| compound | symmetry | case | theory | remark | result |
|---|---|---|---|---|---|
| BN | No. 194 | Au-for-B substitution | ML-PBE0 | further charges may be stable | E(+/0) - E_VBM 1.52 eV |
| Pr8H6ClF3N2O4 | No. 2 | - | ML-r2SCAN+rVV10 | - | hole effective mass 5.0 m_0 |